crystal & space group & system & method & remark & result \\
\hline
monoclinic KNa₃Ag₂P₂ & Pm & - & ML-r2SCAN+rVV10 & - & elastic shear modulus 18.1 GPa \\
TiB on InAs(110) & - & - & ML-r2SCAN with HSE06 band edges & this method failed a lab check & Schottky barrier to the conduction band -0.50 eV \\
(SnO₂)₀.₈₁₁(Ga₂O₃)₀.₀₉₇(Al₂O₃)₀.₀₄₆(ZnO)₀.₀₄₆ glass & - & - & ML-r2SCAN+rVV10 & a learned potential made the glass & Young's modulus (Y) 132 GPa \\
SiGe (Ge fraction 0.3125)/SiSn (Sn fraction 0.09375) heterojunction (substrate: Si(001)) & - & - & ML-HSE06 with spin–orbit coupling & this method failed a lab check & E_v(Si₀.₆₈₇₅Ge₀.₃₁₂₅) - E_v(Si₀.₉₀₆₂₅Sn₀.₀₉₃₇₅) -0.06 eV \\
LaGa₀.₂₅Sc₀.₇₅O₃/SrHfO₃ heterojunction (substrate: Ca₀.₅Pb₀.₅HfO₃(001)) & - & - & an ML model of a dielectric-dependent hybrid with spin–orbit coupling & this method failed a lab check & E_v(LaGa₀.₂₅Sc₀.₇₅O₃) - E_v(SrHfO₃) 0.57 eV \\
hexagonal indium antimonide & P6₃mc & Cu interstitial defect (Cuᵢ) & an ML model of the study of a defect (r2SCAN+rVV10, against HSE06's band edges) & further charges may be stable & defect formation energy E_f (E_F at midgap, most favorable chemical potentials) 0.95 eV \\
β-Al₀.₅In₀.₅GaO₃/β-AlGaO₃ heterojunction (substrate: β-Al₀.₇₅In₀.₅Ga₀.₇₅O₃(2̄01)) & - & - & an ML model of a dielectric-dependent hybrid with spin–orbit coupling & this method failed a lab check & E_c(β-AlGaO₃) - E_c(β-Al₀.₅In₀.₅GaO₃) 0.55 eV \\
(112̄3) rhombohedral KYPo₂ surface & R3̄m & from the bulk band edges & ML-r2SCAN+rVV10 & - & VBM depth below vacuum 4.33 eV \\
Cu2MgIn2S5 & Cm & - & ML-r2SCAN & - & r2SCAN high-frequency relative permittivity 7.37 \\
monoclinic Ba₆Mn₁₄P₃H₃W₄N₁₈ & P2₁/c & - & ML-r2SCANh & - & predicted bandgap energy 1.50 eV \\
orthorhombic CdBeTe₂ & Pna2₁ & - & ML-r2SCAN & - & static dielectric constant 9.8 \\
orthorhombic Rb₃U₂O₅F₂ & Cmcm & - & ML-r2SCAN+U & - & elastic shear modulus 30.6 GPa \\